Estimates for ideal, clean interfaces

With surrogate r2SCAN+rVV10, we obtain for orthorhombic YGe₃(010) grown on cubic CoGa(110) a work of separation per unit area of 2.84 J/m2. With surrogate r2SCAN+rVV10, we obtain for cubic FeNi₃(100) grown on tantalum nitride (101̄1) (P6̄2m) a work of separation per unit area of 3.75 J/m2. With surrogate r2SCAN+rVV10, we obtain for a Cu₃Au(111)/Sr-ended strontium zirconate (101) stack (remark: this method failed a lab check: a work of adhesion's change between two substrates) an interface separation energy of 1.26 J/m2. Calculations on Fd-3m Ti2C(111) on Fddd TiGe2(010) with surrogate r2SCAN+rVV10 yield a work of separation per unit area of 4.12 J/m2. Calculations on hexagonal holmium(0001) grown on bcc vanadium(100) with surrogate r2SCAN+rVV10 yield a work of separation per unit area of 3.25 J/m2. Calculations on cubic Sc₃InN(111) grown on rock-salt protactinium nitride (111) with surrogate r2SCAN+rVV10 yield a work of separation per unit area of 3.64 J/m2. Calculations on a CuAu(101)/sodium oxide (111) stack with surrogate r2SCAN+rVV10 (remark: this method failed a lab check: a work of adhesion's change between two substrates) yield an interface separation energy of 0.64 J/m2. Calculations on bcc sodium(110) grown on orthorhombic iridium monosilicide (101) with surrogate r2SCAN+rVV10 yield a work of separation per unit area of 1.76 J/m2. Calculations on orthorhombic CaAg(001) grown on cubic ScPd₃(111) with surrogate r2SCAN+rVV10 yield a work of separation per unit area of 2.35 J/m2. Calculations on tetragonal Ir₃Si(001) grown on cubic rhodium silicide (100) with surrogate r2SCAN+rVV10 yield a work of separation per unit area of 4.18 J/m2. With surrogate r2SCAN+rVV10, we obtain for α-GaGeTe(0001) grown on tetragonal Ag₂BaGeS₄(001) a work of separation per unit area of 0.28 J/m2. With surrogate r2SCAN+rVV10, we obtain for I41/amd Sn(110) on R-3m GeSb2Te4(0001) (remark: this method failed a lab check: work of separation) a work of separation per unit area of 0.42 J/m2. Calculations on P4/mmm TiAl(110) on Fm-3m Li2Te(111) with surrogate r2SCAN+rVV10 (remark: this method failed a lab check: work of separation) yield a work of separation per unit area of 0.8 J/m2. With surrogate r2SCAN+rVV10, we obtain for a lead(111)/magnesium tungstate (1̄11) stack (remark: this method failed a lab check: a work of adhesion's change between two substrates) an interface separation energy of 0.35 J/m2. Calculations on rhombohedral nickel subsulfide (101̄1) grown on tetragonal SrTiN₂(001) with surrogate r2SCAN+rVV10 (remark: this method failed a lab check: work of separation) yield a work of separation per unit area of 1.64 J/m2. Calculations on cubic nickel monoaluminide (110) grown on D0a TaNi₃(001) with surrogate r2SCAN+rVV10 yield a work of separation per unit area of 4.02 J/m2.